Approximate values from a learned model for real and hypothetical materials.

C12H10SrN4O6V2 in P-1 | ML-r2SCAN+rVV10 | mean electron mass: 13 m_e